Surrogate-model predictions

| formula | functional | remark | work of separation [J/m²] |
|---|---|---|---|
| Fm-3m Ir(100) on I4/mcm Hf2Si(211) | estimated r2SCAN+rVV10 | - | 6.15 |
| chromium dioxide (110)/YNiSb(110) | estimated r2SCAN+rVV10 | this method failed a lab check: work of separation | 2.6 |
| Y3GaO6(110)/Ba2ZnBi2(011) | estimated r2SCAN+rVV10 | - | 0.9 |
| interface between rhodium(001) and pentatungsten trisilicide (101) | estimated r2SCAN+rVV10 | this method has passed no lab check, and failed one on pairs that react | 5.31 |
| hafnium diboride (0001)/CuPN2(110) | estimated r2SCAN+rVV10 | this method failed a lab check: work of separation | 4.46 |
| hexagonal niobium nitride (10-10)/copper gallium oxide (11-20) | estimated r2SCAN+rVV10 | this method failed a lab check: work of separation | 0.98 |
| RbTbSe2(0001)/antimony telluride (0001) | estimated r2SCAN+rVV10 | - | 0.29 |
| P42/mnm Ti2N(110) on I41/amd LuVO4(100) | estimated r2SCAN+rVV10 | this method failed a lab check: work of separation | 2.89 |